# Output of a DFT surrogate for possibly hypothetical materials

ML-r2SCAN predicts that tetragonal intermetallic CaRh2Zn4 (P42/mnm, #136) has a plasma energy in r2SCAN of 4.98 eV.

ML-r2SCAN predicts that the (10-11) surface of SrAgZn (P-6m2) has a surface energy of 0.65 J/m².

ML-r²SCAN+rVV10 gives melt-quenched amorphous Te-Ga-S (30 at.% Ga and 18 at.% S, balance Te) (remark: a learned potential made the glass) a Young's modulus of 26.4 GPa.

ML-r2SCAN gives rhombohedral Nb8Be4P7NO44 (R-3m, #166) a mean electron mass of 5.2 electron masses.

ML-r2SCAN gives the a-SiO2/a-HfO2 heterostructure with a ternary oxide interlayer of 75 cation% Ag and 25 cation% Al (remark: a learned potential made the glass; this method failed a lab check; the HfO2 is largely crystalline) a threshold shift of -0.799 V.

ML-HSE06 predicts that a Si antisite on the Mg site in monoclinic Mg3Pr2Si7P18 (P21/m, #11) (remark: further charges may be stable; 4f levels left out) has a transition level above valence band (+1/0) of 1.09 eV.

ML-r2SCAN predicts that a RhGa contact to InGaP2(001) has an interface energy of 0.85 J/m².

ML-r²SCAN and r²SCAN+rVV10 gives monoclinic Zn5LuSe6S (C2/m, #12) a static permittivity of 11.0.

ML-HSE06 gives SO3 (R-3c) (remark: without LO-TO splitting) a top optical phonon of 1047 cm⁻¹.

ML-r²SCAN+rVV10 predicts that AsLaS3 (P21/m) has a hole mass of 0.78 m_e.

ML-HSE06 on a learned potential's paths predicts that Al vacancy migration in monoclinic aluminum tantalum oxide AlTaO4 (P2/c, #13) (ion charge: 3, path: the easiest) has a migration barrier of 2.24 eV.

ML-r²SCAN+U predicts that a single Cd ↔ Pt site swap in rhombohedral cadmium platinum fluoride CdPtF6 (R-3, #148) (charge: 0) has an energy to exchange two nearby atoms of 2.79 eV.